# Surrogate-model predictions for materials that may not exist (not calculations)

Calculations on orthorhombic HfN (hafnium(III) nitride) (Pnma) with ML-r²SCAN yield a maximum plasma frequency of 5.09 eV.
With ML-r²SCAN, we obtain for tetragonal TmRu<sub>6</sub>Cu<sub>2</sub> (P4/mmm) a maximum plasma frequency of 4.82 eV.
With ML-r²SCAN, we obtain for Sc3InC3 (Pmma) a maximum plasma frequency of 4.06 eV.
With ML-r²SCAN, we obtain for YScNi (Cmcm) a maximum plasma frequency of 3.75 eV.
Calculations on trigonal SrCaZn<sub>2</sub>Si<sub>2</sub> (P-3m1) with ML-r²SCAN yield a maximum plasma frequency of 1.84 eV.
With ML-r²SCAN, we obtain for tetragonal LaAg<sub>6</sub>Ru<sub>2</sub> (P4/mmm) a maximum plasma frequency of 4.49 eV.
With ML-r²SCAN, we obtain for tetragonal La<sub>2</sub>Cu<sub>3</sub>Ge<sub>4</sub>Si (P-4m2) a maximum plasma frequency of 4.72 eV.
Calculations on Sr2In4AgSi3 (P-4m2) with ML-r²SCAN yield a maximum plasma frequency of 4.78 eV.
With ML-r²SCAN, we obtain for hexagonal YLa<sub>5</sub>Pt<sub>6</sub> (P-62c) a maximum plasma frequency of 3.42 eV.
Calculations on monoclinic Sr<sub>5</sub>Ga<sub>4</sub> (C2/m) with ML-r²SCAN yield a maximum plasma frequency of 2.60 eV.
Calculations on Sr4Hf2ScPt10 (I41/a) with ML-r²SCAN yield a maximum plasma frequency of 3.10 eV.
Calculations on tetragonal Ca<sub>2</sub>Cu<sub>4</sub>AuAs<sub>3</sub> (P-4m2) with ML-r²SCAN yield a maximum plasma frequency of 4.40 eV.
With ML-r²SCAN, we obtain for orthorhombic YRuGa (Pnma) a maximum plasma frequency of 3.82 eV.
With ML-r²SCAN, we obtain for tetragonal Zn<sub>5</sub>Ga<sub>2</sub> (P4/mbm) a maximum plasma frequency of 8.29 eV.
With ML-r²SCAN, we obtain for tetragonal ZnGa<sub>2</sub>Co<sub>2</sub>NiBi<sub>2</sub> (I4/mmm) a maximum plasma frequency of 4.38 eV.
Calculations on orthorhombic ScSb<sub>3</sub> (Pmm2) with ML-r²SCAN+rVV10 yield a maximum plasma frequency of 2.80 eV.
Calculations on Mn4Cu2AlGe5 (I-4m2) with ML-r²SCAN yield a maximum plasma frequency of 3.36 eV.
Calculations on hexagonal SrTi<sub>2</sub> (P-62m) with ML-r²SCAN yield a maximum plasma frequency of 2.26 eV.
Calculations on Zr2V2AsC3 (P-3m1) with ML-r²SCAN yield a maximum plasma frequency of 3.07 eV.
Calculations on trigonal SrMg<sub>5</sub>In<sub>3</sub>GaPt<sub>6</sub> (P3m1) with ML-r²SCAN yield a maximum plasma frequency of 5.13 eV.
With ML-r²SCAN, we obtain for monoclinic BaLa<sub>4</sub>Zn<sub>2</sub>CdAu<sub>2</sub> (P2<sub>1</sub>/m) a maximum plasma frequency of 2.59 eV.
With ML-r²SCAN, we obtain for tetragonal Mg<sub>4</sub>Zn<sub>15</sub>Al (P4/mmm) a maximum plasma frequency of 8.86 eV.
Calculations on Ta2Fe3Ru4 (C2/m) with ML-r²SCAN yield a maximum plasma frequency of 3.77 eV.
With ML-r²SCAN, we obtain for tetragonal AlFeRuP<sub>2</sub> (I-4m2) a maximum plasma frequency of 4.08 eV.